- Fe(110)–BaF$_2$(110) (fluorite structure) interface: ML-r2SCAN+rVV10 interfacial distance 2.3 Å
- a-(HfO$_2$)$_{0.718}$(P$_2$O$_5$)$_{0.147}$(Al$_2$O$_3$)$_{0.083}$(La$_2$O$_3$)$_{0.051}$: ML-r2SCAN+rVV10 (remark: a learned potential made the glass) average distance between bonded atoms 2.03 Å